Surrogate-model predictions for materials that may not exist (not simulated directly).

Calculations on K11Zr24N36 (P-31m) with ML-r²SCAN (remark: probably metallic, and in good metals electrons carry most of the heat) yield a minimum phonon thermal conductivity of 1.30 W m-1 K-1. With ML-r²SCAN, we obtain for Tm4MgZn2Ti (R-3m) (remark: probably metallic, and in good metals electrons carry most of the heat) a minimum phonon thermal conductivity of 0.548 W m-1 K-1. With ML-r2SCAN+rVV10, we obtain for CaMn2As2 (I4/mmm) a minimum phonon thermal conductivity of 0.584 W m-1 K-1. With ML-r²SCAN, we obtain for Ni3As2Na2 (C2/m) (remark: probably metallic, and in good metals electrons carry most of the heat) a minimum phonon thermal conductivity of 0.768 W m-1 K-1. Calculations on Nb4VRhW16 (C2/m) with ML-r²SCAN (remark: probably metallic, and in good metals electrons carry most of the heat) yield a minimum phonon thermal conductivity of 0.95 W m-1 K-1. With ML-r²SCAN, we obtain for Y2RhMnGe4 (Amm2) (remark: probably metallic, and in good metals electrons carry most of the heat) a minimum phonon thermal conductivity of 0.728 W m-1 K-1. Calculations on GaSF (Amm2) with ML-r2SCAN+rVV10 yield a minimum phonon thermal conductivity of 0.755 W m-1 K-1. Calculations on KVHBTa2O9 (P-1) with ML-r2SCAN+U yield a minimum phonon thermal conductivity of 1.12 W m-1 K-1.